formula, symmetry, theory, remark, result
amorphous As35Si45Te20, -, ML-r2SCAN with HSE06's shift, a learned potential made the glass; this method failed a lab check, estimated E_Tauc 1.02 eV
Fe10Sn36Rh5, P4/mmm, ML-DFT-r2SCAN, -, bulk elastic modulus 77 GPa